| Formula | Symmetry | Case | Method | Remark | Result |
|---|---|---|---|---|---|
| a-Ga0.7La0.3O1.29N0.14–InAs interface | - | - | ML-r2SCAN with hybrid band edges | a learned potential made the glass; this method failed a lab check | conduction band offset of Ga0.7La0.3O1.29N0.14 with respect to InAs 2.19 eV |
| AgIrCl2F4 | C2/m | - | ML-r²SCAN | - | E_f -1.25 eV atom⁻¹ |
| P-3m1 BaMg2As2(10-11) on F-43m NbFeSb(110) | - | - | ML-r2SCAN+rVV10 | this method failed a lab check | ideal work of separation (W_sep) 1.28 J m⁻² |
| Mn9S8 | Fm-3m | - | ML-HSE06 | - | estimated energy gap 0.07 eV |
| monolayer HfS2/Os(10-10) | - | - | ML-r2SCAN+rVV10 with HSE06 band edges | this method failed a lab check | n-type barrier height 0.56 eV |
| YHfSbO6 | P-31c | - | ML-r²SCAN | - | hole effective mass m_p* 5.0 m_0 |
| ZnSiN2 (zinc silicon nitride) | Pna21 | Zn interstitial, in the growth that favours it most | ML-r2SCAN with HSE06 band edges | further charges may be stable | formation energy (E_F = E_g/2) 5.47 eV |
| Pbcn W2C(010) on Ia-3 Dy2O3(110) | - | - | ML-r2SCAN+rVV10 with HSE06 band edges | this method failed a lab check; 4f levels left out | n-type barrier height 1.37 eV |
| MnRhB3(170) slab | Cmcm | - | ML-r²SCAN | - | work function 4.88 eV |
| Rb3NaU3S8 | Amm2 | - | ML-HSE06 | - | estimated energy gap 2.11 eV |
| In0.1875Ga0.8125Sb/In0.5Al0.375Ga0.125As on GaAs(001) | - | - | ML-HSE06 + spin-orbit coupling | this method failed a lab check | valence band offset of In0.1875Ga0.8125Sb with respect to In0.5Al0.375Ga0.125As 1.27 eV |
| Na2PtAu3 | P63/mmc | - | ML-HSE06 | - | estimated energy gap 0.00 eV |
| amorphous Sb6Si4Te77Se13 | - | - | an ML model of a learned potential | - | mass density ρ_m 5.52 g/cm³ |
| MgZr4TlNiS9 | Cmcm | - | ML-HSE06 | - | estimated energy gap 0.04 eV |
| OsTeS | P213 | at 300 K | ML-r2SCAN+rVV10 | - | phonon thermal conductivity of the isotopically pure crystal 23.4 W m⁻¹ K⁻¹ |
| Ge9H12N2O3S | P-1 | - | ML-HSE06 | - | estimated energy gap 3.00 eV |